1. Zn₃In₂TeS₅ (C2/c): ML-r²SCAN electronic dielectric constant 6.21
2. GdBO₃ (R3̄c): ML-PBE0 electronic dielectric constant 3.18
3. KScAs₂O₇ (C2): ML-HSE06 electronic dielectric constant 2.91
4. Zn₂Si (Fm3̄m): ML-HSEsol electronic dielectric constant 16.6
5. CuCoTeO₆ (P3̄1c): ML-HSE06 electronic dielectric constant 9.1
6. GaSi₃N₅ (C2/m): ML-r²SCAN electronic dielectric permittivity εel (r2SCAN meta-GGA) 4.14
7. Hf₄ThTi₂GeO₁₆ (I4₁/amd): ML-HSE06 electronic dielectric constant 4.51
8. Y17Ta6Sn2TeRhO48 (P1): ML-r²SCAN electronic dielectric permittivity εel (r2SCAN meta-GGA) 4.60
9. CaMgSi2P4 (I-4): ML-r²SCAN electronic dielectric permittivity εel (r2SCAN meta-GGA) 8.3
10. ordered Mg₀.₆Zn₀.₄O (Cmcm): ML-r²SCAN electronic dielectric permittivity εel (r2SCAN meta-GGA) 3.60
11. ZnSrTiO₄ (I4mm): ML-HSE06 electronic dielectric constant 4.55
12. SrNi₂S₄ (P2₁/m): ML-r²SCAN electronic dielectric permittivity εel (r2SCAN meta-GGA) 9.7
13. V₂CrCoF₁₅ (P2): ML-r2SCAN+U and HSE06 electronic dielectric constant 2.71
14. Ra7U7MoO27 (Fd-3m): ML-HSE06 electronic dielectric constant 4.51
15. Ca₂Hf₆SbN₁₁ (I2₁2₁2₁): ML-r²SCAN electronic dielectric permittivity εel (r2SCAN meta-GGA) 7.51
16. Sr₃GeSe₃S (Pc): ML-r²SCAN electronic dielectric constant 6.08
17. BaYb₂CoO₅ (Pnma): ML-r2SCAN+U and HSE06 electronic dielectric constant 4.21
18. CuCa₂ScO₄ (Pm): ML-r²SCAN electronic dielectric permittivity εel (r2SCAN meta-GGA) 4.37
19. ordered PbZr₀.₄Ti₀.₆O₃ (Cmm2): ML-HSE06 electronic dielectric constant 5.55
20. Cs₂TcBr₅Cl (I4mm): ML-r2SCAN and r2SCAN+rVV10 electronic dielectric constant 3.69
21. VH4BePO4 (Pna21): ML-r²SCAN electronic dielectric constant 3.08
22. Mg₃Mn₂HgAs₃Br₃ (Fdd2): ML-HSE06 electronic dielectric constant 5.72
23. BaTaMnPO₈ (C2/m): ML-HSE06 electronic dielectric constant 3.64
24. Ag₂CdSiSeS₃ (Cm): ML-HSE06, on the structure from r2SCAN+D4 ion-clamped dielectric constant from the HSE06 hybrid functional 5.71
25. Cu₂Hf₂O₅ (C2/c): ML-r2SCANh electronic dielectric constant 4.58
26. Y₂ScSbO₇ (Imma): ML-r²SCAN electronic dielectric permittivity εel (r2SCAN meta-GGA) 4.02
27. CdFe₂Te₄ (P4₃22): ML-HSE06 electronic dielectric constant 10.4
28. Ca₄SnTe₅ (P2₁/m): ML-r²SCAN electronic dielectric permittivity εel (r2SCAN meta-GGA) 7.93
29. NaLa(CrO₄)₂ (P2₁): ML-r²SCAN electronic dielectric constant 3.52
30. Ga₂₄IrB₇N₃₂ (P1): ML-r²SCAN electronic dielectric permittivity εel (r2SCAN meta-GGA) 5.89
31. Sr₅MgAl₂O₈F₂ (C2/m): ML-HSE06 electronic dielectric constant 2.98
32. GaBi₃SO₉ (Pc): ML-r²SCAN electronic dielectric constant 5.09